LaInS3 [P21/m, #11], In self-interstitial, in the growth that favours it most | ML-r²SCAN+rVV10 with HSE06 band edges (remark: further charges may be stable) | midgap formation energy 0.46 eV
As2S3 [P-1], interstitial Li, in the growth that favours it most | ML-r²SCAN+rVV10 with HSE06 band edges (remark: further charges may be stable) | midgap formation energy 0.87 eV